ML-r²SCAN+rVV10 with HSE06 band edges gives P63mc InN(10-10) on P63/mmc WS2(0001) a ΔEv (film relative to the substrate) of -0.17 eV.